Surrogate-model predictions

orthorhombic BiF3(010) on top of tetragonal MgF2(110) | ML-r2SCAN+rVV10 | work of separation: 0.9 J/m²
hexagonal Zr5Si3(0001) on top of cubic ZnSe(111)A | ML-r2SCAN+rVV10 (remark: this method failed a lab check: work of separation) | work of separation: 2.4 J/m²
cubic LaSb(100) on top of monoclinic Ba3P14(010) | ML-r2SCAN+rVV10 (remark: this method failed a lab check: work of separation) | work of separation: 0.6 J/m²
rhombohedral PdCoO2(0001) on top of rhombohedral MgB9N(0001) | ML-r2SCAN+rVV10 (remark: this method failed a lab check: work of separation) | work of separation: 5.3 J/m²
tetragonal MgSb2O6(001) on top of cubic KBr(100) | ML-r2SCAN+rVV10 | work of separation: 0.9 J/m²
tetragonal Cu2ZnSnSe4(001) on top of cubic Ge(100) | ML-r2SCAN+rVV10 | work of separation: 1.3 J/m²
Fm-3m YP(100) on P63/mmc Co(10-10) | ML-r2SCAN+rVV10 | work of separation: 2.6 J/m²
tetragonal In(101) on top of cubic Rb2PtCl6(111) | ML-r2SCAN+rVV10 (remark: this method failed a lab check: work of separation) | work of separation: 0.4 J/m²
orthorhombic Ni2Ge(101) on top of tetragonal MgF2(101) | ML-r2SCAN+rVV10 (remark: this method failed a lab check: work of separation) | work of separation: 0.5 J/m²
TiAl(101) coating on Mg-terminated KMgF3(001) | ML-r2SCAN+rVV10 (remark: this method failed a lab check: a work of adhesion's change between two substrates) | work of separation: 0.7 J/m²
tetragonal Cu2CdGeSe4(001) on top of tetragonal Sr2ZnN2(001) | ML-r2SCAN+rVV10 | work of separation: 0.8 J/m²
hexagonal Zr2InN(0001) on top of hexagonal Pd2Si(10-10) | ML-r2SCAN+rVV10 | work of separation: 4.3 J/m²
rhombohedral Y2C(0001) on top of hexagonal Ti(10-10) | ML-r2SCAN+rVV10 | work of separation: 2.5 J/m²
orthorhombic SrZnO2(101) on top of tetragonal Ca4Sb2O(001) | ML-r2SCAN+rVV10 | work of separation: 1 J/m²
hexagonal TiB2(10-12) on top of cubic YbHg(110) | ML-r2SCAN+rVV10 | work of separation: 2.6 J/m²
Pnma Pd3B(001) on I4/m Zr5Te4(100) | ML-r2SCAN+rVV10 | work of separation: 1.5 J/m²
tetragonal Co2B(110) on top of tetragonal K2PdCl4(100) | ML-r2SCAN+rVV10 (remark: this method failed a lab check: work of separation) | work of separation: 1.1 J/m²
Pd(001) on Li2O(110) (antifluorite structure) | ML-r2SCAN+rVV10 (remark: this method failed a lab check: a work of adhesion's change between two substrates) | work of separation: 1.4 J/m²
tetragonal MgSb2O6(001) on top of tetragonal Ba2ZrO4(001) | ML-r2SCAN+rVV10 | work of separation: 1.3 J/m²
cubic Yb(111) on top of rhombohedral RbLuO2(10-14) | ML-r2SCAN+rVV10 (remark: this method failed a lab check: work of separation) | work of separation: 0.8 J/m²
trigonal CaZn2P2(10-11) on top of orthorhombic BaZnOS(010) | ML-r2SCAN+rVV10 | work of separation: 0.5 J/m²
orthorhombic TaB(010) on top of orthorhombic Zr2Se(010) | ML-r2SCAN+rVV10 | work of separation: 4 J/m²
orthorhombic Ti2Se(100) on top of tetragonal NbP(103) | ML-r2SCAN+rVV10 | work of separation: 3.6 J/m²
tetragonal PdHg(101) on top of rhombohedral Y2C(0001) | ML-r2SCAN+rVV10 | work of separation: 2.7 J/m²